Hf2V5Ge3H5O25 (space group R3) by ML-HSE06 → high-frequency dielectric constant ε∞ 3.3